Surrogate-model predictions (not first-principles results).

Formula, Space group, Case, Method, E_surf [J/m²]
orthorhombic Bi2 Ga1 In8(112), "Immm, No. 71", -, ML-r²SCAN, 0.3
Mg7ScCo4Ge8, C2/m, (111) surface, ML-r²SCAN, 1.1
ReRh2Be3, P-3m1, (10-13) surface, ML-r²SCAN, 2.6
hexagonal Bi3 Pd1 Zr5(10-11), "P6_3/mcm, No. 193", -, ML-r²SCAN, 1.2
tetragonal Eu1 S3(211), "P-42_1m, No. 113", -, ML-r²SCAN, 0.4
tetragonal Cu1 Pd3 S4(101), "P4_2/m, No. 84", -, ML-r²SCAN, 0.8
hexagonal C1 N4 Nb1 Ti4(10-10), "P6_3/mmc, No. 194", -, ML-r²SCAN, 2.2
tetragonal Ag1 Pd2 Sb1(110), "P4/mmm, No. 123", -, ML-r²SCAN, 0.8
monoclinic ordered As2Te1.5Se1.5(001), "Cm, No. 8", -, ML-r2SCAN+rVV10, 0.2
tetragonal Cs2 Cu6 Ge5(116), "I4/mmm, No. 139", -, ML-r²SCAN, 0.4
orthorhombic Ru2 Sn2 Th1(111), "Fddd, No. 70", -, ML-r²SCAN, 1.1
HfPt7Si2, I4/mmm, (110) surface, ML-r²SCAN, 1.9